README: all listed values are machine-learned estimates of what the stated method would give and should not be cited as calculations or measurements. Some random noise has been added.

Next is the H_Ge substitutional defect adjacent to one Ba atom in place of a host Si atom in SiGe (F-43m), where surrogate HSE06 puts the pair binding strength (energy by which the neutral pair lies below its separate neutral constituents) at about 3.2 eV.
For a system consisting of Mo at an interstitial site added to the dopant-decorated vacancy As2V in Ge (remark: all defects neutral), the surrogate HSE06 binding energy of the added interstitial is 2.7 eV.
Surrogate HSE06 pairing energy (isolated neutral defects minus neutral pair, positive if bound) for W substituting for Si immediately neighbouring the P-on-Ge substitution in SiGe: 2.2 eV.
[surrogate HSE06] The interstitial binding energy (relative to the existing neutral cluster and a distant neutral interstitial, positive if bound) for one Li atom in an interstitial position held at a vacant site bordered by four Se in substitutional positions in silicon is 0.9 eV.
The surrogate HSE06 prediction for the pair binding energy of a single Cr atom replacing Si in the first coordination shell of an interstitial S atom in SiGe (F-43m) (remark: all defects neutral) is about 1.56 eV.
